Properties predicted by machine learning

When orthorhombic TaTiAuO (Cmcm, #63) is calculated with ML-DFT-r2SCAN, the estimated band gap E_g is 0.00 eV.
We ran ML-DFT-r2SCAN on a neutral Ag vacancy in SrPdAg4 (P-6m2) (Ag-rich) and found that its ΔE_f is 0.75 eV.
When Sr5Tl3V3Cr2F28 (Cm) is calculated with ML-DFT-HSE06, the electronic part of the relative permittivity (ε_el) is 2.44.
When triclinic RbSb₁₅ (P1̄, #2) is calculated with ML-r2SCAN+rVV10, the CBM effective mass is 0.31 m0.
We ran ML-r2SCAN+rVV10 on rhombohedral BSeF (R3m, #160) and found that its bulk modulus K is 37.4 GPa.
When CuGaS₂(101) (I4̄2d) with a Ba₂MgWO₆(100) (Fm3̄m) overlayer, fit 2 is calculated with ML-r2SCAN+rVV10 with HSE06 band edges, the hole barrier from the film into the substrate is -1.73 eV.
We ran ML-r2SCAN with HSE06's shift on a-B₀.₅₇Zn₀.₄₃O₁.₂₈ (remark: a learned potential made the glass; this method failed a lab check) and found that its estimated optical gap E_opt from Tauc extrapolation is 4.67 eV.
When tetragonal LaCa₂BiN (P4/mmm, #123) is calculated with ML-r2SCAN+rVV10, the shear elastic modulus is 43.3 GPa.
We ran ML-r2SCAN+rVV10 with HSE06 band edges on monolayer WSe2 on TiSe2 (remark: this method failed a lab check) and found that its barrier height Φ_Bn is 1.80 eV.
When the (101) surface plane of tetragonal NaCo₂Ni₄Hg₁₂ (P4/nmm, #129) is calculated with ML-DFT-r2SCAN, the hydrogen adsorption energy calculated with the r²SCAN functional is -0.27 eV.
When the (311) surface of PdAuAg2 (Fm-3m) is calculated with ML-DFT-r2SCAN, the specific surface energy is 1.21 J m⁻².
When Y2NiO4 (Cmce) is calculated with ML-r2SCAN+U+rVV10, the shear elastic modulus is 72 GPa.
When the (112) surface plane of orthorhombic K₃Al₄N₄ (Immm, #71) is calculated with ML-r2SCAN+rVV10, the specific surface energy is 0.43 J m⁻².
We ran ML-r2SCAN with hybrid band edges on Ge₇Sn covered by amorphous Al₀.₉P₀.₁O₁.₆ (remark: a learned potential made the glass; this method failed a lab check) and found that its electron barrier from the semiconductor into the insulator is 3.45 eV.
When Al0.5625Ga0.4375As0.1875P0.8125/ZnSe on In0.6875Al0.3125P(110) is calculated with ML-HSE06 + spin-orbit coupling (remark: this method failed a lab check), the hole barrier from the first layer into the second layer is 0.47 eV.
We ran ML-r2SCAN+rVV10 on the (010) surface plane of triclinic PbMnPO₄ (P1̄, #2) and found that its IP is 5.53 eV.
We ran ML-DFT-HSE06 on Zr incorporated on the Y sublattice (Zr_{Y}) in monoclinic Y₅ScN₆ (C2/m, #12) (remark: further charges may be stable) and found that its (+1/0) defect level above the top of the valence band is 1.06 eV.
When a-Te₀.₃₅Se₀.₃₄Si₀.₃₁ is calculated with ML-r2SCAN+rVV10 (remark: a learned potential made the glass), the ρ is 3.87 g cm⁻³.
When GaN covered by amorphous HfₓSn₁₋ₓO₂ (x = 0.7) is calculated with ML-r2SCAN with hybrid band edges (remark: a learned potential made the glass; this method failed a lab check), the electron barrier from the semiconductor into the insulator is 0.61 eV.
When a-S₀.₄₅As₀.₁₉Se₀.₁₉Sb₀.₁₇ is calculated with ML-r2SCAN+rVV10 (remark: a learned potential made the glass), the ρ is 3.87 g cm⁻³.
When monoclinic Ti₁₀H₉GeO₃Se (P2₁, #4) is calculated with ML-r2SCAN+rVV10, the heat of formation is -1.14 eV per atom.
When monoclinic K₂ZrGe₂O₇ (C2/c, #15) is calculated with ML-DFT-r2SCAN, the electronic part of the relative permittivity (ε_el) is 3.13.
We ran ML-DFT-r2SCAN on monoclinic Ag₃I₃F₂ (Cm, #8) and found that its heat of formation is -0.61 eV per atom.
We ran ML-r2SCAN+rVV10 with HSE06 band edges on Immm V3B4(001) on Cm B4C(010), fit 2 (remark: this method failed a lab check) and found that its barrier height Φ_Bn is 2.43 eV.
We ran ML-DFT-r2SCAN on a neutral O vacancy (V_{O}) in monoclinic SrInAsO₅ (C2/c, #15) (O-rich regime) and found that its ΔE_f is 2.70 eV.
We ran ML-r2SCAN+rVV10 on P63/mmc Li3P(0001) on Fm-3m MgS(100) (remark: this method failed a lab check) and found that its interfacial work of separation is 0.57 J m⁻².
We ran an ML model of a dielectric-dependent hybrid + spin-orbit coupling on β-Al0.5In0.5GaO3/β-AlGaO3 on β-Ga2O3(010) (remark: this method failed a lab check) and found that its electron barrier from the first layer into the second layer is 1.20 eV.
When tetragonal Ho₅Ni₂Bi (I4/mcm, #140) is calculated with ML-DFT-r2SCAN, the heat of formation is -0.51 eV per atom.
We ran ML-DFT-r2SCAN on the (211) surface plane of tetragonal BaAg₆As₂ (P4/mmm, #123) and found that its specific surface energy is 0.69 J m⁻².
When BaAu₂P₄(001) (Fddd) with a Sr₂Sn(101) (Pnma) overlayer is calculated with ML-r2SCAN+rVV10 with HSE06 band edges, the hole barrier from the film into the substrate is 0.38 eV.
We ran ML-r2SCAN+rVV10 on amorphous hafnium aluminum magnesium oxynitride (Hf₀.₈₄Al₀.₀₉Mg₀.₀₇O₁.₇₄₇N₀.₀₉₂) (remark: a learned potential made the glass) and found that its Young's modulus is 154 GPa.
We ran ML-r2SCAN with HSE06 band edges on O-terminated diamond(100) contacted by Ti₃Au (remark: this method failed a lab check) and found that its barrier height Φ_Bn is 2.93 eV.